Estimates, from a fitted model

# ML-estimated bulk modulus [GPa]; ML-estimated Debye temperature Θ_D [kelvins]
Si4As3 is 54 374
Sr3Cr2Si3O12 is 146 607
TbCsF4 is 46.3 246
V0.1Mo0.9 is 255 446
Ga2Li2Si3O10 (C2, No. 5) is 99 605
Al0.8Co6.32W0.704Mo0.176 (Pm-3m) is 205 459
Yb2In2Li2Se7 is 40.7 197
SiTe4Rh is 39.9 198
PdCoFe is 175 353
Ca0.86Be0.15Sn1.01Fe0.01Si0.98O5 is 122 521
Tl4H4NClO6 is 25.4 156
Zn2GeS4 is 53 317
Cr2Mg0.1Mn0.9O4 (Fd-3m, No. 227) is 199 568
Ba0.92Sn8.07Ni4Sb3.93 is 82 261
Ga2Cr5DyO6 is 144 455
Cr3Gd2 is 64 251
MoC2 is 351 894
LaO (lanthanum monoxide) is 129 357
ZnB2H8 is 12.9 295
GaMg2PN4 is 170 731
Er2S7Sn2 is 68 281
CeSiS4 (I4_1/amd, No. 141) is 56 297
BaYO3 is 113 383
Ni2In4Er5 is 72 236